Estimated by a model fitted to DFT

Calculations on interstitial carbon diffusion in Al<sub>2</sub>O<sub>3</sub> in #167 (corundum, q = 0) with estimated DFT-HSE06 yield a migration barrier of 2.7 eV.

With ML-predicted DFT-r2SCAN, we obtain for interstitial silver diffusion in ZnO in #186 (wurtzite, q = +2) a migration barrier of 0.51 eV.

With surrogate DFT-HSE06, we obtain for Zr migration by the interstitial mechanism in LaAlO3 in R-3c (rhombohedral, charge +4) a migration barrier of 2.9 eV.

With surrogate DFT-r2SCAN, we obtain for Fe migration by the interstitial mechanism in GeO2 in P3121 (α-quartz, charge +1) a migration barrier of 0.23 eV.